## TiTa8Nb7O40 in Cm, (010) surface
ML-r2SCAN results
surface energy γ: 0.9 J m-2

## tetragonal V8N(100)/rock-salt MgO(100) Schottky contact, coincidence cell 2
ML-r2SCAN+rVV10 with HSE06 band edges results
remark: this method failed a lab check
n-type Schottky barrier height: 2.2 eV

## Pd3Pt12Cu in P4/mmm
ML-r2SCAN results
plasma frequency ωp: 5.7 eV

## 2L-AgInP2Se6
ML-r2SCAN+rVV10 results
remark: this method failed a lab check
work of separation W_sep: 0.27 J m-2

## Ir(001) on Sr-ended SrHfO3(010) (orthorhombic perovskite structure)
ML-r2SCAN+rVV10 with HSE06 band edges results
n-type Schottky barrier height: 2.6 eV

## FeGa2V3O12 in I2_12_12_1
ML-r2SCAN+U, with HSE06's ε∞ results
ε(0): 9

## glassy SiTaAlOxNy (Si:Ta:Al = 49:39:12, O:N = 63:37)
ML-r2SCAN results
remark: a learned potential made the glass
energy of formation (E_form): -2.1 eV per atom

## S-terminated Ti2SC(0001) with a Pb(001) overlayer
ML-r2SCAN+rVV10 results
remark: this method failed a lab check
W_sep: 1.0 J m-2

## Rb4Ca7Mg8CdF36 in Pc
ML-r2SCAN results
me*: 0.7 m₀

## Ca2TaAl9 in P4/mmm
ML-r2SCAN results
plasma frequency ωp: 4.2 eV

## PuMg7Ag in P6/mmm
ML-r2SCAN results
ρ(300 K): 43 uOhm cm

## AlGaSb (Al fraction 0.1875)/MgSSe (Se fraction 0.875) heterojunction, strained to InP (001)
ML-HSE06 with spin–orbit coupling results
remark: this method failed a lab check
CBO (second layer − the first layer): 0.0 eV

## MnW4C5(10-14) surface in R-3m
ML-r2SCAN results
surface energy γ: 3.5 J m-2

## NaCl-type NaH(100) on a trigonal MgBr2(0001) substrate
ML-r2SCAN+rVV10 with HSE06 band edges results
VBO (film − the substrate): 3.1 eV

## NaCoF6(10-11) surface in R-3m, from the bulk band edges
ML-HSE06 results
ionization potential (IP): 10.8 eV

## BeSbSe in Pnma, (001) surface
ML-r2SCAN results
ionization potential (IP): 4.9 eV